# Learned estimates of DFT results for real and hypothetical materials (not simulated directly)

According to ML-r²SCAN, triclinic Ga7InSi8O28 (P1) has a r2SCAN band gap without spin-orbit coupling of 4.30 eV.

At the ML-r²SCAN level, tetragonal Rh3VTi4 (I4/mmm) shows a logarithmic derivative of the magnetic moment with respect to volume of 7.71.